# Surrogate-model predictions for known or invented materials (not calculations)

Calculations on rhombohedral Ca₂Nb₄Ge₃As (R3̄m) with ML-DFT-r2SCAN yield a predicted energy gap of 0.00 eV.
With ML-r²SCAN+rVV10, we obtain for tetragonal La₄Pt₂ThTe₈ (I4̄) a predicted energy gap of 1.03 eV.
With ML-DFT-r2SCAN, we obtain for rhombohedral CaSc₂Pd₂ (R3̄) a predicted energy gap of 0.00 eV.
Calculations on rhombohedral Tc₃Te₇ (R3̄m) with ML-r²SCAN+rVV10 yield a predicted energy gap of 0.00 eV.